ML-r2SCAN gives Y6Mg5Sn in Cmmm a 700–1350 nm absorption cross section per volume of a sphere in water in the small-particle limit of 5.00 μm²/μm³.
ML-r²SCAN with HSE06's shift predicts that amorphous Al57Hf28Si15 oxide (remark: a learned potential made the glass; this method failed a lab check) has a refractive index at 633 nm of 1.781.
ML-r²SCAN+U gives FeVSi2O6 in P21 (at 300 K) a median group velocity of heat-carrying phonons of 3.57 km s⁻¹.
ML-r2SCAN gives BaCu6As4 in I4/mmm an imaginary part of the interband dielectric function at 0.75 eV of 37.1.